Surrogate-model predictions

| formula | functional | remark | work of separation [J m⁻²] |
|---|---|---|---|
| I4/mcm Nb5Si3(100) on Fm-3m SnTe(100) | ML-r2SCAN+rVV10 | this method failed a lab check: work of separation | 2.24 |
| SiGe(110) [F-43m]/Bi2Al4O9(010) [Pbam] | ML-r2SCAN+rVV10 | - | 0.96 |